Surrogate-model predictions for possibly hypothetical materials (not first-principles results):

Task: estimate the ML-r²SCAN result for monoclinic AgCa<sub>3</sub>Si<sub>3</sub> (C2/m).
Answer: minimum plasma frequency 1.51 eV

Q: What does ML-r²SCAN give for LaZn6Ir2 (P4/mmm)?
A: The minimum plasma frequency is 4.85 eV.

Task: estimate the ML-r²SCAN result for triclinic As<sub>4</sub>Ca<sub>2</sub>IrPd<sub>3</sub> (P1).
Answer: minimum plasma frequency 2.53 eV

Q: What does ML-r²SCAN give for tetragonal NdRuSi<sub>3</sub> (I4mm)?
A: The minimum plasma frequency is 4.08 eV.

Q: What does ML-r²SCAN give for Po3C2S (P63/mmc)?
A: The minimum plasma frequency is 1.13 eV.

Q: What does ML-r²SCAN give for Sc5CdO5 (C2/m)?
A: The minimum plasma frequency is 1.50 eV.

Task: estimate the ML-r²SCAN result for hexagonal Ge<sub>2</sub>Nb<sub>3</sub>TaZr<sub>3</sub> (P-62m).
Answer: minimum plasma frequency 2.42 eV

Q: What does ML-r²SCAN give for monoclinic CuIn<sub>8</sub>Zn<sub>2</sub> (C2/m)?
A: The minimum plasma frequency is 6.69 eV.